# Estimates from a network trained on simulations for materials that may not exist

Formula; Space group; Case; Functional; Remark; Result
elemental manganese (Mn); P63/mmc; isolated Y impurity; ML-DFT-r2SCAN; -; solution energy referenced to the solute's elemental chemical potential 0.93 eV
monolayer h-BN on PtTe2; -; -; ML-r2SCAN+rVV10 with HSE06 band edges; this method failed a lab check; n-type Schottky barrier 3.18 eV
amorphous Nb20Se40S40 (at.%); -; -; ML-r2SCAN+rVV10; a learned potential made the glass; mass per unit volume 3.77 g/cm³
CdBe3Te4; P-43m; Be self-interstitial (Be_i); ML-DFT-HSE06; further charges may be stable; ε(0/1+) − Ev 1.91 eV
HfW15B16; C2; (101) surface; ML-DFT-r2SCAN; -; vacuum work function 4.64 eV
C2H6S2; P21/c; vacant S site (Va_S); ML-DD-RSH-CAM; further charges may be stable; ε(1-/0) − Ev 5.14 eV
H2BeSiSe4; I-4; Mg on H's site; ML-DFT-HSE06; further charges may be stable; ε(0/1+) − Ev 1.78 eV
TaNi2 on 4H-SiC(000-1); -; -; ML-r2SCAN with HSE06 band edges; this method failed a lab check; n-type Schottky barrier 1.35 eV
Co66Mo4B30 glass; -; -; ML-DFT-r2SCAN; "a learned potential made the glass; the modulus is about 15% above a fully relaxed glass's"; Young's modulus 207 GPa
Rb2La2S3; R-3m; -; ML-DFT-r2SCAN; -; heat of formation -1.91 eV atom⁻¹
amorphous As5Te37Se58; -; -; ML-r2SCAN with HSE06's shift; "a learned potential made the glass; this method failed a lab check"; estimated Tauc optical gap 0.82 eV
NaLa6Cu5Rh3O22; P3m1; -; ML-r2SCAN, from the Fermi surface; -; average plasma frequency ωp 1.01 eV
caesium lead triiodide (CsPbI3); Cmcm; -; ML-DFT-HSE06; -; ε∞ 4.68
amorphous (ZrO2)0.694(Nb2O5)0.176(HfO2)0.129; -; -; ML-r2SCAN with HSE06's shift; "a learned potential made the glass; this method failed a lab check"; estimated Tauc optical gap 4.40 eV
film of Ag(001) on RhSi(001); -; -; ML-r2SCAN+rVV10; this method failed a lab check; work of separation 2.09 J/m2
Li4Ni9O11; R-3m; O migration by the vacancy mechanism, charge: -2, path: the easiest; ML-r2SCAN+U on a learned potential's paths; -; barrier height for migration 1.87 eV
NaK2TlI4; P2/m; -; ML-r2SCAN+rVV10; -; effective hole mass 1.66 mₑ
HfNbCAs; P-6m2; -; ML-DFT-PBEsol; -; ρ(300 K) 20.9 uOhm cm
BaGa2O4; R-3; -; ML-DFT-r2SCAN; -; average LTC at room temperature excluding isotope scattering, from r2SCAN Boltzmann transport calculations 1.41 W m-1 K-1
amorphous Te21Se79; -; -; ML-r2SCAN+D3; a learned potential made the glass; formation energy 0.09 eV atom⁻¹
ScRhO3; C2/c; -; ML-DFT-r2SCAN; -; effective hole mass 3.12 mₑ
(010) C12H10CrO3S surface; P21; -; ML-DFT-r2SCAN; -; valence band maximum below the vacuum level 5.01 eV
K2Cu2PtS4; Ibam; -; ML-DFT-r2SCAN; -; estimated bandgap energy 0.17 eV
β-Al0.5In0.25Ga1.25O3/β-Al1.25Ga0.75O3 on β-Al0.5In0.25Ga1.25O3(010); -; -; an ML model of a dielectric-dependent hybrid with spin–orbit coupling; this method failed a lab check; valence-band edge of β-Al0.5In0.25Ga1.25O3 above that of β-Al1.25Ga0.75O3 0.16 eV
Ca3Er4O9; R32; -; ML-r2SCANh; 4f levels left out; estimated bandgap energy 4.99 eV
Cs3KAs2O5; Cm; -; ML-DFT-r2SCAN; -; ε_elec from r2SCAN 2.88
La2CuInS5; Cmc21; T = 300 K; ML-DFT-r2SCAN; -; isotope-pure lattice thermal conductivity (LTC) 1.71 W m-1 K-1
amorphous (Nb2O5)0.418(TeO2)0.582; -; -; ML-r2SCAN with HSE06's shift; "a learned potential made the glass; this method failed a lab check"; estimated Tauc optical gap 3.73 eV
orthorhombic Ag2BaSnS4(010) contacted by tetragonal In(101); -; -; ML-r2SCAN+rVV10 with HSE06 band edges; this method failed a lab check; n-type Schottky barrier 0.62 eV
amorphous S61Sn26Ni13 oxide; -; -; ML-r2SCAN with HSE06's shift; "a learned potential made the glass; this method failed a lab check"; estimated Tauc optical gap 4.46 eV
fcc gold; -; isolated Pt impurity; ML-DFT-r2SCAN; -; solution energy referenced to the solute's elemental chemical potential 0.05 eV
RbPbB5O9; P21/c; vacant O site (Va_O), at the defect's most favorable μ limit; ML-r2SCAN with HSE06 band edges; further charges may be stable; formation energy for EF in the middle of the band gap 2.08 eV